Surrogate-model predictions

film of monoclinic Ni₃Sn₄(001) on tetragonal WSi₂(001); ML-r2SCAN+rVV10; work of separation: 2.4 J/m²
film of tetragonal FePt(001) on cuprite Cu₂O(110); ML-r2SCAN+rVV10 (remark: this method failed a lab check: work of separation); work of separation: 2.5 J/m²
film of hexagonal Sr(10-10) on tetragonal Pt₂Si(112); ML-r2SCAN+rVV10; work of separation: 2.8 J/m²
film of cubic Rb₃AuO(110) on monoclinic Bi₂O₃(010); ML-r2SCAN+rVV10; work of separation: 0.8 J/m²
film of defect chalcopyrite ZnIn₂Te₄(100) on tetragonal K₂UO₄(001); ML-r2SCAN+rVV10; work of separation: 0.2 J/m²
Cmmm Ta5B6(010) on Im-3m Mo(100); ML-r2SCAN+rVV10; work of separation: 6.4 J/m²
film of tetragonal BaTiO₃(210) on cubic ZnFe₂O₄(110); ML-r2SCAN+rVV10; work of separation: 1.6 J/m²
film of trigonal Ge₂Sb₂Te₅(0001) on cubic ZnS(110); ML-r2SCAN+rVV10; work of separation: 0.3 J/m²
film of orthorhombic Y₃Ge₅(011) on tetragonal BaTiO₃(100); ML-r2SCAN+rVV10 (remark: this method failed a lab check: work of separation); work of separation: 2 J/m²
film of tetragonal Bi₂OS₂(001) on orthorhombic LiC(112); ML-r2SCAN+rVV10; work of separation: 0.6 J/m²
film of cubic Cs₂TeBr₆(100) on hexagonal ZnO(11-20); ML-r2SCAN+rVV10; work of separation: 0.3 J/m²
film of fcc Cu(100) on tetragonal BaTe₂(100); ML-r2SCAN+rVV10 (remark: this method failed a lab check: work of separation); work of separation: 1.3 J/m²
film of cubic Cs₂PbCl₆(100) on orthorhombic Cd₂GeAs₄(001); ML-r2SCAN+rVV10; work of separation: 0.3 J/m²
Pnma FeB(210) on C2/m Ni3Sn4(001); ML-r2SCAN+rVV10; work of separation: 2.5 J/m²
film of tetragonal Fe₂B(001) on monoclinic La₂SiO₅(100); ML-r2SCAN+rVV10 (remark: this method failed a lab check: work of separation); work of separation: 1.3 J/m²
film of rhombohedral Ga₂O₃(0001) on rhombohedral NaNO₃(0001); ML-r2SCAN+rVV10; work of separation: 0.5 J/m²